Nb9O21(PO4) (C2)
functional: ML-r2SCAN + SOC
α (VB spin splitting): 0.062 eV Å

rhombohedral Cs2 Li1 O6 P2 (R3̄m, no. 166)
functional: ML-r2SCAN + SOC
α (VB spin splitting): 0.000 eV Å

CaMgSi (P21/m)
functional: ML-r2SCAN + SOC
α (VB spin splitting): 0.000 eV Å

rhombohedral Sr₂NF (strontium nitride fluoride) (R3̄m, no. 166)
functional: ML-r2SCAN + SOC
α (VB spin splitting): 0.000 eV Å

triclinic C₁₄H₁₅BrN₄O (P1̄, no. 2)
functional: ML-r2SCAN + SOC
α (VB spin splitting): 0.000 eV Å

triclinic In2 O6 Zn3 (P1, no. 1)
functional: ML-r2SCAN + SOC
α (VB spin splitting): 0.059 eV Å

BaCoO2 (P3121)
functional: ML-r2SCAN + SOC
α (VB spin splitting): 0.092 eV Å

monoclinic Li1 Rb1 Te3 Zr1 (P2₁/m, no. 11)
functional: ML-r2SCAN + SOC
α (VB spin splitting): 0.000 eV Å

FrNaMgSn3S7 (Ima2)
functional: ML-r2SCAN + SOC
α (VB spin splitting): 0.091 eV Å

rhombohedral Bi1 F6 K2 Tl1 (R3, no. 146)
functional: ML-r2SCAN + SOC
α (VB spin splitting): 0.120 eV Å

NaYPo2 (P2/m)
functional: ML-r2SCAN + SOC
α (VB spin splitting): 0.000 eV Å

CsRbSiSe3 (C2/m)
functional: ML-r2SCAN + SOC
α (VB spin splitting): 0.000 eV Å